TmN(100) grown on ZrSe<sub>3</sub>(001) | ML-r2SCAN+rVV10 | interface dipole potential -1.4 eV
CdP<sub>2</sub>(100) grown on La<sub>4</sub>Ti<sub>3</sub>O<sub>12</sub>(0001) | ML-r2SCAN+rVV10 | interface dipole potential 1.6 eV
F-43m CdS(100) on P-4m2 CdZnTe2(100) [zincblende (110)] | ML-r2SCAN+rVV10 | interface dipole potential 0.1 eV
SrMg<sub>2</sub>Bi<sub>2</sub>(0001) grown on Ag<sub>2</sub>ZnSnS<sub>4</sub>(001) | ML-r2SCAN+rVV10 | interface dipole potential -0.4 eV
monoclinic Al<sub>2</sub>O<sub>3</sub>(100) grown on SnF<sub>3</sub>(100) | ML-r2SCAN+rVV10 | interface dipole potential -0.3 eV
P-4m2 Ga2AsP(100) [zincblende (110)] on F-43m ZnSe(110) | ML-r2SCAN+rVV10 | interface dipole potential 0.1 eV
MgO(100) grown on MgB<sub>7</sub>(010) | ML-r2SCAN+rVV10 | interface dipole potential -1.4 eV
P63/mmc AuSn(10-11) on F-43m AlP(110) | ML-r2SCAN+rVV10 | interface dipole potential -0.3 eV
F-43m AlAs(110) on P42/nmc HfO2(101) | ML-r2SCAN+rVV10 | interface dipole potential 0.9 eV
InGaO<sub>3</sub>(10-12) grown on AlF<sub>3</sub>(11-20) | ML-r2SCAN+rVV10 | interface dipole potential -2.2 eV
SiTe<sub>2</sub>(10-10) grown on SrAgP(10-12) | ML-r2SCAN+rVV10 | interface dipole potential 1.5 eV
LaNbO<sub>4</sub>(22-1) grown on Li<sub>2</sub>PdO<sub>2</sub>(011) | ML-r2SCAN+rVV10 | interface dipole potential 1.2 eV
Fm-3m Ni(110) on P6322 CaTa4O11(10-12) | ML-r2SCAN+rVV10 | interface dipole potential -0.2 eV
SnO(001) grown on Ca<sub>2</sub>Ge(001) | ML-r2SCAN+rVV10 | interface dipole potential 1.1 eV
R-3c TeO3(01-12) on Fm-3m BaO(100) | ML-r2SCAN+rVV10 | interface dipole potential 4.1 eV
ZrRh<sub>3</sub>(110) grown on Cu<sub>2</sub>ZnSiS<sub>4</sub>(010) | ML-r2SCAN+rVV10 | interface dipole potential -0.4 eV
Al<sub>2</sub>Ge<sub>2</sub>O<sub>7</sub>(11-1) grown on SiC(110) (F-43m) | ML-r2SCAN+rVV10 | interface dipole potential -0.2 eV
hexagonal BN(0001) grown on SrTiO<sub>3</sub>(110) | ML-r2SCAN+rVV10 | interface dipole potential 0.2 eV
Ti<sub>2</sub>AlN(0001) grown on PbTe(100) | ML-r2SCAN+rVV10 | interface dipole potential 0.8 eV
Ca<sub>3</sub>Ti<sub>2</sub>O<sub>7</sub>(100) grown on hexagonal BN(0001) | ML-r2SCAN+rVV10 | interface dipole potential 0.0 eV
Fm-3m LuN(100) on P63/mmc WSe2(0001) | ML-r2SCAN+rVV10 | interface dipole potential -0.4 eV
LiI(100) grown on GaPO<sub>4</sub>(10-10) | ML-r2SCAN+rVV10 | interface dipole potential -0.9 eV
NaCl(110) grown on NaCl(100) | ML-r2SCAN+rVV10 | interface dipole potential 0.2 eV
SiO<sub>2</sub>(101) (P4<sub>1</sub>2<sub>1</sub>2) grown on SrTa<sub>2</sub>O<sub>6</sub>(001) | ML-r2SCAN+rVV10 | interface dipole potential 2.7 eV